Surrogate-model predictions for known or invented materials (not calculations):

formula, space group, case, method, remark, result
Al₃CdSb₁₁N₂, "Im3̄, #204", -, ML-r2SCAN meta-GGA, without LO-TO splitting, highest Γ-point phonon frequency 615 cm⁻¹
CdBr2, P-3m1, "(10-10) surface, from the bulk band edges", ML-HSE06 hybrid DFT, -, IP 8.01 eV